Surrogate-model predictions

At the surrogate r2SCAN+rVV10 level, ThP(100) on a Ca(100) substrate shows a separation work of 1.1 J/m^2.
According to surrogate r2SCAN+rVV10, Mg₃Sb₂(01-11) on a RbErS₂(0001) substrate has a separation work of 0.24 J/m^2.
At the surrogate r2SCAN+rVV10 level, Au(111) on a BaPdS₂(010) substrate (remark: this method failed a lab check: work of separation) shows a separation work of 0.86 J/m^2.
At the surrogate r2SCAN+rVV10 level, LaRh(111) on a Nb(100) substrate shows a separation work of 3.12 J/m^2.